Compound & Functional & Remark & Formation energy E$_f$ [eV/atom] \\
\hline
amorphous Ga63Sn28Al9 oxide & ML-r2SCAN+rVV10 & a learned potential made the glass & -2.02 \\
amorphous In–Ge–Te (12 at.% In, 44 at.% Ge and 44 at.% Te) & ML-r2SCAN+rVV10 & a learned potential made the glass & -0.02 \\
amorphous In82Sn10Al8 oxide & ML-r2SCAN+rVV10 & a learned potential made the glass & -1.89 \\
Y–In–B glass (60 at.% Y, 19 at.% In and 21 at.% B) & ML-r2SCAN & a learned potential made the glass & -0.21 \\